Estimates for ideal, clean interfaces

{"compound": "rhombohedral MoB₂(01-12)/monoclinic NbSb₂(20-1) stack", "method": "ML-predicted r2SCAN+rVV10", "ideal work of separation [J/m²]": 2.1}
{"compound": "Fd-3m SrPd2(100) on Pm-3m PbTiO3(100)", "method": "ML-predicted r2SCAN+rVV10", "remark": "this method failed a lab check: work of separation", "ideal work of separation [J/m²]": 1.8}